Machine-learning estimates, not calculations

We ran ML-r2SCAN+rVV10 on MoC (10-10) on a SrNbO3 (010) substrate and found that its work of separation per unit area is 3.41 J m⁻².
When Pt2B (10-10) on a Ti2GaN (0001) substrate is calculated with ML-r2SCAN+rVV10, the work of separation per unit area is 5.57 J m⁻².
When Pt (111) on MoB2 (10−14) is calculated with ML-r2SCAN+rVV10 (remark: this method has passed no lab check, and failed one on pairs that react), the interface separation energy is 4.01 J m⁻².
When I4/mmm Sr2ZnN2(001) on P-3m1 Er2O2Se(01-11) is calculated with ML-r2SCAN+rVV10, the work of separation per unit area is 0.92 J m⁻².